- VNiAg2 in #147: ML-DFT (r2SCAN) vF,rms 3.70 ×10⁵ m/s
- PbGe(PO4)2 (11-2) in #12: ML-DFT (r2SCAN) predicted surface bandgap Eg 3.98 eV